Wherever a method is named below, the value is a machine-learned estimate of what it would give, not a calculation or measurement. Some random noise has been added.

The ML-estimated HSE06 prediction for the neutral-pair binding energy (positive when the pair is more stable than its separate neutral parts) of a complex of substitutional Ti on the W site and Si substituting for W at nearest-neighbour separation in WS2 (P63/mmc) is 0.3 eV.
Result for a pair of adjacent defects in zinc-blende GaP comprising one Sb atom in place of a host P atom and an extra Ag atom between lattice sites (remark: all defects neutral), ML-estimated HSE06 level, defect-pair binding energy: 0.2 eV.
At the ML-estimated r2SCAN level, the relaxed film-substrate work of separation for Pt3Sn(111) on V-ended VB2(0001) (aluminium diboride structure) with B at 0.38 monolayer coverage where the two meet (remark: not checked against measurements) is 4.2 J/m².
Using ML-estimated HSE06, we find that the neutral-state binding energy for SiGe, ordered as zinc blende (the real alloy is random) with Zn on the Si sublattice sitting right next to the C_i defect is 1.30 eV.
Entry for an extra W atom between lattice sites in the interfacial region of ZrN/Ge(001) (remark: an idealized interface): ML-estimated r2SCAN segregation energy = -2.79 eV.
